# Estimates from a network trained on simulations

ML-r²SCAN run on ZrSnSeO5 (Cm) finished: static k value = 22.2
ML-r²SCAN and r²SCAN+rVV10 run on KPo4Pd3I8 (P-1, triclinic) finished: static k value = 17.7
ML-r²SCAN+U and HSE06 run on Sr3Fe2(SeO3)6 (R-3c, rhombohedral) finished: static k value = 9.2
ML-r²SCAN+U and HSE06 run on KISrGe4O10 (P-1) finished: static k value = 8.9
ML-r²SCAN run on EuSnI4 (Cm) finished: static k value = 14.2
ML-r²SCAN+U+rVV10 and HSE06 run on TiZn6SnO10 (R3m) finished: static k value = 12.4
ML-r²SCAN run on Rb2ScSe3O5 (C2/c, monoclinic) finished: static k value = 8.5
ML-r²SCAN run on SrGaAsO (P6_3mc, hexagonal) finished: static k value = 12.2
ML-r²SCAN run on CsMg4Sb3 (P4/mmm) finished: static k value = 13.7
ML-r²SCAN and r²SCAN+rVV10 run on Cs3Bi2Cl9 (cesium bismuth chloride) (P-3m1, trigonal) finished: static k value = 8.8
ML-PBEsol+U run on CrZrF6 (chromium zirconium fluoride) (Pc, monoclinic) finished: static k value = 6.7
ML-r²SCAN run on MgAs4 (P41212) finished: static k value = 14.5
ML-r²SCAN and r²SCAN+rVV10 run on Ca(IO3)(OH) (Cc) finished: static k value = 7.6
ML-r²SCAN+U and HSE06 run on Ra2SrNpO6 (P21/c) finished: static k value = 17.2
ML-r²SCAN run on CsSr2GaAgIF12 (Cmmm) finished: static k value = 7.9
ML-B3LYP run on Ni3BeS4 (nickel beryllium sulfide) (P-3, trigonal) finished: static k value = 13.9